Estimated by a model fitted to DFT

Within ML-estimated HSE06, the first-neighbour pair formed by the Li interstitial and the Sc_Mg substitutional defect in periclase (MgO) (remark: shallow levels aren't counted) is found to have a ε(+1/0) above the valence band maximum of 6.12 eV.
P on O's site next to interstitial vanadium (V, which isn't a vacancy) in theta-Al2O3 (C2/m) was studied in estimated HSE06 hybrid DFT (remark: shallow levels aren't counted), where its (+2/+1) defect level above the top of the valence band equals 2 eV.
Within ML-HSE06, substitutional Al on the Hf site paired with a single Mn atom replacing Hf at nearest-neighbour distance in baddeleyite-type HfO2 (remark: shallow levels aren't counted) is found to have a -2/-3 level, VBM-referenced of 3.11 eV.
W on the Zr sublattice with interstitial Na as its nearest neighbour in monoclinic ZrO2 was studied in surrogate HSE06 (remark: shallow levels aren't counted), where its position of the -1/-2 level above the VBM equals 5.19 eV.